Source of all values: a machine-learned model estimating the named method's output, not calculations or measurements. Some random noise has been added.

With the estimated HSE06 functional, the binding energy (drop in energy from two distant neutral defects to one neutral pair) for a defect pair in silicon with interstitial C next to a substitutional Zn atom works out to 2.2 eV.
[estimated HSE06] The interstitial detachment energy (cost of moving the added interstitial far from the cluster, all species neutral) for a single Ta interstitial added to the Mg2V complex in germanium is about 2.1 eV.
The value we adopt for the estimated HSE06 total cluster binding energy of a cluster of two P and two As substituted next to a vacancy in Ge (Fd-3m) (remark: all defects neutral) is 6.2 eV.
The value we adopt for the estimated HSE06 total binding energy (fully separated minus clustered, neutral charge states throughout) of the S3GeV cluster in Si is 8.6 eV.
Within estimated HSE06, the association energy (energy released on pairing, with all species neutral) for the Zr interstitial next to Ta at a site normally held by Ge in Ge (Fd-3m) comes to 1.13 eV.
Checked the estimated HSE06 pairwise binding energy for the nearest-neighbour pair of the Pt interstitial and the In_Ge substitutional defect in germanium (remark: all defects neutral) and got about 1.3 eV.
What does estimated HSE06 give for the sequential binding energy (energy with which the preformed neutral cluster holds one further neutral interstitial) of a monovacancy with two In substituted in its first shell in Ge (Fd-3m) with an interstitial vanadium atom attached? 2.5 eV.
Using estimated HSE06, we find that the complex binding energy (sum of the two neutral formation energies minus that of the neutral pair) for the first-neighbour pair formed by the Cr-on-Si substitution and an extra B atom between lattice sites in SiGe, ordered as zinc blende (the real alloy is random) is 2.81 eV.
The table lists the estimated HSE06 total association energy (energy released when the vacancy and all dopants come together, all species neutral) for a complex of one vacancy and one In and three Al on adjoining lattice sites in Ge (Fd-3m) as about 2.5 eV.
For reference, the estimated HSE06 pair binding energy (energy of the isolated neutral defects minus that of the neutral pair) for Si with an interstitial Pd atom sitting right next to one Nb atom in place of a host Si atom is 2.1 eV.
The estimated HSE06 value of the neutral complex binding energy for the nearest-neighbour pair of Hf occupying one Si site and F on the Si sublattice in silicon is 2.8 eV.
The table lists the estimated HSE06 defect binding energy (pair and separate parts all uncharged, positive means bound) for Sn at a site normally held by Si immediately neighbouring the Au_i defect in SiGe (F-43m) as about 0.3 eV.
Our estimated HSE06 estimate of the binding energy (drop in energy from two distant neutral defects to one neutral pair) for a single C interstitial immediately neighbouring substitutional La on the Ge site in SiGe, ordered as zinc blende (the real alloy is random) is 2.1 eV.
